Estimated by a model fitted to DFT

Li on Al's site next to Si on Al's site in alpha-Al2O3 (space group R-3c) was studied in ML-HSE06, where its energy lowering upon pairing, Li_Al(-2) + Si_Al(+1) → Li_Al–Si_Al(-1) equals 1.14 eV. Se on the O site paired with a F interstitial in bixbyite In2O3 was studied in estimated HSE06 (remark: shallow levels aren't counted), where its +1/-1 thermodynamic level (from VBM) equals 1.85 eV. Within ML-predicted r2SCAN, titanium migration by the interstitial mechanism in ZnS (space group F-43m) (zinc-blende, charge +2) is found to have a kinetic barrier to long-range diffusion of 1.25 eV. Within ML-HSE06, vacancy-mediated Ga diffusion in La2O3 (space group P-3m1) (hexagonal, on O's site, paired with a vacancy of O, charge +1) is found to have a diffusion barrier of 2.37 eV. The complex formed by a substitutional vanadium impurity at the Si site and a substitutional vanadium impurity at the Si site in 3C-SiC was studied in surrogate HSE06 (remark: shallow levels aren't counted), where its (2+/1+) charge transition level above the VBM equals 0.45 eV. Li at a site normally held by Hf paired with the La-on-Hf substitution at nearest-neighbour distance in HfO2 (space group Pca21) was studied in surrogate HSE06, where its complex binding energy with E_F at the host's own trapped hole's level equals 0.95 eV. Within estimated r2SCAN, I(i) [+1] in C (space group Fd-3m) (diamond-cubic) is found to have a hopping barrier for long-range diffusion of 5.91 eV. One Zn atom in place of a host Ga atom immediately neighbouring a single F interstitial in beta-Ga2O3 was studied in ML-HSE06, where its binding energy (Fermi level at mid-gap) equals -0.21 eV. Within ML-HSE06, a complex of beryllium on the yttrium site and potassium substituting for yttrium in cubic Y2O3 is found to have a reaction energy gain for Be_Y(0) + K_Y(-1) → Be_Y–K_Y(-1) of 1.56 eV. An extra N atom between lattice sites and one Fe atom in place of a host W atom side by side in bulk 2H-WSe2 was studied in surrogate HSE06, where its energy gain upon Fe_W(0) + N_i(0) → Fe_W–N_i(0) equals 0.83 eV. Within ML-HSE06, a complex of Hf on the O site and a Ta_Hf substitution in HfZrO4 (space group Pc) (an ordered alloy) is found to have a binding energy of the complex formed via Hf_O(-1) + Ta_Hf(0) → Hf_O–Ta_Hf(-1) of 1.68 eV. The first-neighbour pair formed by substitutional Ge on the Zr site and W on the Zr sublattice in monoclinic ZrO2 (space group P21/c) was studied in ML-estimated HSE06, where its reaction energy gain for Ge_Zr(+1) + W_Zr(+2) → Ge_Zr–W_Zr(+3) equals 0.04 eV. Within estimated HSE06, Te on the Ge sublattice with the C_i defect as its nearest neighbour in diamond-cubic Ge is found to have a binding energy (positive if they attract) (between neutral defects) of 1.29 eV. Within ML-HSE06, the 0 state of the Cd interstitial in AlN (space group P63mc) (wurtzite) is found to have a migration enthalpy of 0.56 eV. The first-neighbour pair formed by substitutional Y on the Si site and S on the O sublattice in alpha-quartz SiO2 (space group P3221) was studied in surrogate HSE06, where its stabilization energy of the pair in S_O(+1) + Y_Si(+1) → S_O–Y_Si(+2) equals 3.55 eV. Within estimated HSE06, the Be_Mo-P_Mo pair in 2H-MoS2 (space group P63/mmc) is found to have a binding energy of the complex formed via Be_Mo(0) + P_Mo(0) → Be_Mo–P_Mo(0) of 0.68 eV.